Surrogate-model predictions for real and hypothetical materials (not simulated directly)

- Al(111) [Fm-3m]/KN3(112) [I4/mcm] interface: ML-r2SCAN+rVV10 with HSE06 band edges (remark: this method failed a lab check) electron barrier 1.9 eV
- Th(100) [Fm-3m]/Bi2SiO5(110) [Cmc21] interface: ML-r2SCAN+rVV10 with HSE06 band edges (remark: this method failed a lab check) electron barrier 0.5 eV
- Fd-3m LaRh2(111) on Pmn21 Cu2CdSiSe4(010): ML-r2SCAN+rVV10 with HSE06 band edges (remark: this method failed a lab check) electron barrier 0.5 eV
- IrO2(110) [P42/mnm]/TlBiS2(10-14) [R-3m] interface: ML-r2SCAN+rVV10 with HSE06 band edges (remark: this method failed a lab check) electron barrier -0.1 eV